# Estimates from a network trained on simulations for materials that may not exist (not calculations)

Within ML-r²SCAN+rVV10, single-layer MoSSe (S side down) in contact with TiS2 is found to have an unrelaxed W_sep of 0.3 J/m2. Within ML-r²SCAN+rVV10, single-layer MoS2 in contact with Tl(0001) is found to have an unrelaxed W_sep of 0.5 J/m2.